Estimated by a model fitted to DFT

Ta(110)/NaYS2(10-14) / surrogate r2SCAN+rVV10 (remark: this method failed a lab check: work of separation) / ideal work of separation (W_sep): 1.43 J m⁻²